Estimates, from a fitted model

For each compound: ML-estimated modulus of elasticity [GPa]; ML-estimated Debye temperature Θ_D [kelvin]; ML-estimated bulk modulus B [GPa]
Ti₀.₉₂Mg₀.₀₈O₂ = 230, 693, 190
VC₀.₃₁N₀.₆₉ = 416, 771, 290
HfNbTaMnVC5 (Fm-3m) = 403, 582, 270
Ga3TlB = 70, 214, 66
Ga₁.₇₄Al₁.₂₆Pd = 127, 332, 110
BiHOSe = 52, 200, 52
Ti0.41Zr0.59B2 = 541, 1012, 240
Pt₀.₇₄Rh₀.₂₆ = 216, 280, 270
Zn3Pt = 110, 267, 130
Ba₀.₉₂Ni₄Sb₇.₀₃Ge₄.₉₇ = 117, 288, 90
Mg₄O₁₅Pb₂Sm₄Sn = 179, 433, 140
W5P3 = 315, 365, 280
AlB₁.₉₃N₀.₀₇ = 279, 892, 170
P₄Si₃ = 110, 494, 69
B₃Ba₅BrO₉ = 66, 282, 61
Lu₀.₉₂Zr₀.₀₈ = 70, 178, 50
tetragonal CaPd₄Sn₉ (No. 140) = 81, 220, 90
Ni₀.₁Cu₀.₉ = 149, 354, 150
BeSn = 89, 308, 69
CaGe₂Ho₂ = 114, 302, 68
Co₁₇Eu₂ = 165, 354, 130
Ta₀.₈₅Yb₀.₁₅C₀.₈₈ = 427, 487, 290
Al₀.₈Co₆.₃₂W₀.₈₀₉₆Mn₀.₀₇₀₄ = 259, 452, 200
Ti₀.₈V₀.₂C = 471, 907, 250